Estimates from a network trained on simulations for known or invented materials (not calculations).

an Y contact on O-terminated diamond(001) was studied in ML-r2SCAN meta-GGA, where its interface energy equals -7.06 J/m².
a Mo<sub>3</sub>Ga contact on F-terminated diamond(001) was studied in ML-r2SCAN meta-GGA, where its interface energy equals -1.66 J/m².
Y3Ge5 on β-Ga2O3(010) was studied in ML-r2SCAN meta-GGA, where its interface energy equals -1.21 J/m².
Within ML-r2SCAN meta-GGA, a ZrSi contact on AlN(000-1) is found to have an interface energy of 2.29 J/m².
Within ML-r2SCAN meta-GGA, ScPd on AlP(110) is found to have an interface energy of 0.21 J/m².
TaB on InAs(001) was studied in ML-r2SCAN meta-GGA, where its interface energy equals 1.87 J/m².
a LaC<sub>2</sub> contact on GaN(10-10) was studied in ML-r2SCAN meta-GGA, where its interface energy equals 0.67 J/m².
a FeGe contact on BAs(001) was studied in ML-r2SCAN meta-GGA, where its interface energy equals 1.46 J/m².